Please note that all values here are machine-learned estimates of the indicated method's results, not actual calculations or measurements. Some random noise has been added.

In ML-estimated HSE, the binding energy (positive if they attract) (between neutral defects) associated with the V_O–Te_O center in monoclinic zirconia (P2_1/c) is about 1.0 eV.
The ML-estimated HSE value of the binding energy Eb (neutral defects, positive means attraction) for C at an interstitial site complexed with Fe at an interstitial site (C(i)–Fe(i)) in Ge is about 2.4 eV.
Checked the ML-estimated r2SCAN+rVV10 work of separation after relaxation for Co (0001) on BaO (001) (rock salt structure) with B impurities at 1.2e15 cm⁻² trapped beneath the film (remark: this method failed a lab check: a work of adhesion's change between two substrates) and got 2.8 J m⁻².
For a system consisting of Ti on Zn's site next to interstitial Nb in zinc-blende ZnSe (F-43m), the ML-estimated HSE binding energy (positive if they attract) (between neutral defects) is about 2.09 eV.
Evaluating the work of adhesion (energy per area to part the interface into relaxed surfaces, leaving the impurity where the energy is lower) for CuPd (110) on In2O3 (110) (bixbyite structure) with B impurities at 4.1e14 cm⁻² between them (remark: not checked against measurements) with ML-estimated r²SCAN gives 2.2 J m⁻².
System: the Ga4V complex in Si with the Pd interstitial attached; functional: ML-estimated HSE; attachment energy (one extra neutral interstitial joining a neutral cluster, positive if bound): about 2.56 eV.
The ML-estimated HSE value of the binding energy (neutral defects, energy cost of separating the pair) for interstitial Na adjacent to interstitial Ta in zincblende ZnSe is 0.43 eV.
We consider a complex of a vanadium interstitial and a Pd interstitial in diamond cubic Si (No. 227), for which the ML-estimated HSE E_bind (neutral defects, energy released on pairing) is 1.19 eV.
